ZnInAlTe4 [I-4]; ML-r2SCAN meta-GGA; direction-averaged phonon thermal conductivity of the isotopically pure crystal at 300 K from the Boltzmann transport equation with r2SCAN 4.6 W/mK